Q: What does ML-r²SCAN+U give for trigonal FrVMo2O8 (space group P-3m1)?
A: The estimated bandgap energy is 1.50 eV.

Task: estimate the ML-r²SCAN+U result for orthorhombic Ca5V3O12 (space group P212121).
Answer: formation energy -3.04 eV/atom